Machine-learning estimates, not calculations

| crystal | method | work of separation [J/m^2] |
|---|---|---|
| full-Heusler Co<sub>2</sub>FeAl (100) on top of body-centered cubic Nb (111) | estimated r2SCAN+rVV10 | 4.58 |
| P-4m2 AlInP2(100) [zincblende (110)] on I-4 ZnAl2Te4(100) | estimated r2SCAN+rVV10 | 0.24 |